Surrogate-model predictions

ML-predicted r2SCAN+rVV10 predicts that tetragonal TaRu(101) on orthorhombic NbB(010) has a work of separation per unit area of 4.6 J m⁻².